Approximate values: calculated results with some random noise added.

Applied to Al-site Y neighboring O-site F in corundum (Al2O3), approximate hybrid DFT (HSE06) gives the E_bind (positive if bound) for (F_O–Y_Al)^+ formed from F_O^+ + Y_Al^0 as about 0.12 eV.
For the E_bind (positive if bound) for (V_B–V_N)^- formed from V_B^2- + V_N^+ of a N-site vacancy neighboring a B-site vacancy in c-BN (remark: v_N can rearrange into a lower defect), approximate hybrid DFT (HSE06) yields about 3.59 eV.
According to approximate hybrid DFT (HSE06), the E_bind (positive if bound) for EF at midgap for vanadium (V, which isn't a vacancy) on Si's site next to interstitial C in 4H-SiC (P63mc) equals 2.2 eV.
The approximate hybrid DFT (HSE06) data give the E_bind (positive if bound) for EF at midgap for N in an interstitial position neighboring Si-site P in 4H-SiC (P6_3mc) (remark: N_i can rearrange into a lower defect) as about 0.85 eV.
For Hf-site W neighboring Hf-site Sc in ordered Hf0.5Zr0.5O2 (Pc, alloy with ordered site occupancy), we find the approximate hybrid DFT (HSE06) E_bind (positive if bound) for (Sc_Hf–W_Hf)^- formed from Sc_Hf^- + W_Hf^0 to be about 0.0 eV.
Note that the approximate hybrid DFT (HSE06) E_bind (positive if bound) for (As_Si–Hf_Si)^+ formed from As_Si^+ + Hf_Si^0 for Si-site Hf neighboring Si-site As in α-quartz SiO2 is about 0.19 eV.
The approximate PBE0 number for the E_bind (positive if bound) for (N_O–S_O)^2+ formed from N_O^2+ + S_O^0 of O-site S neighboring O-site N in B4 ZnO (remark: N_O–S_O can rearrange into a lower defect) is about 0.70 eV.
For the E_bind (positive if bound) for (Sr_Hf–Zr_Hf)^2+ formed from Sr_Hf^2+ + Zr_Hf^0 of Hf-site Zr neighboring Hf-site Sr in HfO2 (Pca2_1) (remark: the host may rearrange around Sr_Hf–Zr_Hf(+2); the host may rearrange around Sr_Hf(+2)), approximate PBE0 yields 0.0 eV.
The E_bind (positive if bound) for (B_Si–S_C)^0 formed from B_Si^- + S_C^+ for C-site S neighboring Si-site B in 4H-SiC, according to approximate hybrid DFT (HSE06), is 1.11 eV.
For the E_bind (positive if bound) for EF at the VBM of an In-site vacancy neighboring Ga-site Si in InGaZnO4 (P2/m, alloy with ordered site occupancy) (remark: Si_Ga–v_In(+2) can rearrange into a lower defect; the host may rearrange around Si_Ga–v_In(+2); a lower state of Si_Ga–v_In(+2) may be missing; Si_Ga–v_In can rearrange into a lower defect; the host may rearrange around v_In(0)), approximate hybrid DFT (HSE06) yields about 1.01 eV.
As for an O-site vacancy neighboring Hf-site W in ordered Hf0.5Zr0.5O2 (Pc, alloy with ordered site occupancy), the E_bind (positive if bound) for (W_Hf–V_O)^+ formed from W_Hf^0 + V_O^+ with approximate DFT (r2SCAN) comes out at about 0.75 eV.
